Estimated by a model fitted to DFT

Within estimated r²SCAN+rVV10, I4/mmm TiGa3(001) on Fm-3m LaMg3(111) is found to have a work of interfacial separation of 2.1 J/m².
cubic LaS(100) covered by tetragonal SrGa4(112) was studied in estimated r²SCAN+rVV10, where its work of interfacial separation equals 1.1 J/m².
Within estimated r²SCAN+rVV10, tetragonal Mo5Si3(100) covered by rock-salt ThSe(100) is found to have a work of interfacial separation of 2.8 J/m².
Nb(110)/Ta3N5(011) was studied in estimated r²SCAN+rVV10 (remark: this method failed its lab check), where its work of separation (WoS) equals 2.8 J/m².
C49 ZrSi2(001) covered by CrB-type TaB(001) was studied in estimated r²SCAN+rVV10, where its work of interfacial separation equals 3.9 J/m².
Within estimated r²SCAN+rVV10, bcc W(110) covered by tetragonal Zr3Te(100) is found to have a work of interfacial separation of 3.5 J/m².
orthorhombic AlGaN2(100) [wurtzite (11-20)] covered by L12 CuAu3(111) was studied in estimated r²SCAN+rVV10 (remark: this method failed a lab check: work of separation), where its work of interfacial separation equals 1.6 J/m².
Within estimated r²SCAN+rVV10, orthorhombic SrGd2O4(001) covered by C15 MgCu2(110) (remark: this method failed a lab check: work of separation) is found to have a work of interfacial separation of 1.2 J/m².
tetragonal TiAl(110) covered by cubic SrTl(100) was studied in estimated r²SCAN+rVV10, where its work of interfacial separation equals 2.2 J/m².
tetragonal LaOF(101) covered by hexagonal Tm(10-10) was studied in estimated r²SCAN+rVV10 (remark: this method failed a lab check: work of separation), where its work of interfacial separation equals 1.6 J/m².
Within estimated r²SCAN+rVV10, cubic CsH(100) covered by cubic InSb(110) is found to have a work of interfacial separation of 0.2 J/m².
antifluorite K2Te(111) covered by β-Zr2N2S(0001) was studied in estimated r²SCAN+rVV10, where its work of interfacial separation equals 0.3 J/m².
Pm-3m YPt3(100) on P63/mmc Ti2AlN(0001) was studied in estimated r²SCAN+rVV10, where its work of interfacial separation equals 5.8 J/m².
monoclinic Al2O3(100) covered by tetragonal ZnGeP2(101) was studied in estimated r²SCAN+rVV10, where its work of interfacial separation equals 0.3 J/m².
fcc Co(110) covered by MAX-phase V2GaC(10-10) was studied in estimated r²SCAN+rVV10, where its work of interfacial separation equals 2.8 J/m².
Within estimated r²SCAN+rVV10, hexagonal MoN(11-20) covered by hexagonal NdGa2(0001) is found to have a work of interfacial separation of 3.2 J/m².
cubic SrTl(110) covered by antiperovskite Ti3InN(111) was studied in estimated r²SCAN+rVV10, where its work of interfacial separation equals 1.9 J/m².
Pnma TiSi(210) on P4132 Ta3Al2C(100) was studied in estimated r²SCAN+rVV10, where its work of interfacial separation equals 3.4 J/m².
Within estimated r²SCAN+rVV10, rhombohedral NaHF2(11-20) covered by rhombohedral MoB2(01-12) (remark: this method failed a lab check: work of separation) is found to have a work of interfacial separation of 0.9 J/m².
Within estimated r²SCAN+rVV10, hexagonal Pd2Ge(10-10) covered by cubic TiIr3(100) is found to have a work of interfacial separation of 4.5 J/m².
Within estimated r²SCAN+rVV10, zinc-blende AlSb(110) covered by trigonal Hf2N2S(0001) is found to have a work of interfacial separation of 0.6 J/m².
C2/m CuAl(001) on Pm-3m VTc(111) was studied in estimated r²SCAN+rVV10, where its work of interfacial separation equals 4.5 J/m².
body-centered tetragonal In(001) covered by trigonal ZrTe2(0001) was studied in estimated r²SCAN+rVV10, where its work of interfacial separation equals 0.5 J/m².
Within estimated r²SCAN+rVV10, P21/c MoO2(10-1) on Fm-3m Na2Se(111) (remark: this method failed a lab check: work of separation) is found to have a work of interfacial separation of 0.6 J/m².
tetragonal CuGaS2(101) covered by tetragonal CoPt(101) was studied in estimated r²SCAN+rVV10 (remark: this method failed a lab check: work of separation), where its work of interfacial separation equals 1.5 J/m².
Within estimated r²SCAN+rVV10, Im-3m K(100) on Fd-3m YRh2(100) is found to have a work of interfacial separation of 1.3 J/m².
P4/mbm Nb3B2(110) on Cc Cu2GeS3(010) was studied in estimated r²SCAN+rVV10 (remark: this method failed a lab check: work of separation), where its work of interfacial separation equals 3.6 J/m².
orthorhombic SrGd2O4(100) covered by tetragonal FePd(101) was studied in estimated r²SCAN+rVV10 (remark: this method failed a lab check: work of separation), where its work of interfacial separation equals 1 J/m².
orthorhombic YSi(010) covered by hexagonal Ru(10-11) was studied in estimated r²SCAN+rVV10, where its work of interfacial separation equals 3.2 J/m².
Within estimated r²SCAN+rVV10, C40 NbGe2(10-10) covered by hexagonal Nb3S4(10-10) is found to have a work of interfacial separation of 2.3 J/m².
Within estimated r²SCAN+rVV10, MAX-phase Ti2GaN(0001) covered by cubic TaIr3(100) is found to have a work of interfacial separation of 6.3 J/m².
Within estimated r²SCAN+rVV10, Pnma Sr2Si(001) on Pmc21 AlGaN2(010) [wurtzite (10-10)] is found to have a work of interfacial separation of 1.5 J/m².